| compound | symmetry | theory | conduction-band effective mass along c [m₀] |
|---|---|---|---|
| BaMgPF | P4/nmm, No. 129 | ML-DFT (r2SCAN) | 1.37 |
| Li3Ag3P2S8 | P1, No. 1 | ML-DFT (r2SCAN) | 0.75 |
| Fr2Cs2Br3Cl | C2/m, No. 12 | ML-r2SCAN+rVV10 | 0.39 |
| K2RuBr4F2 | C2/m | ML-r2SCAN+U | 15.0 |
| PbOSe | P-4 | ML-DFT (r2SCAN) | 0.39 |
| AgNi2AlF8 | Cmmm, No. 65 | ML-r2SCAN+U | 1.01 |
| MgNiSe2 | Pmn21 | ML-r2SCAN+rVV10 | 1.13 |
| MnSeS4 | Pnma, No. 62 | ML-r2SCAN+U | 3.5 |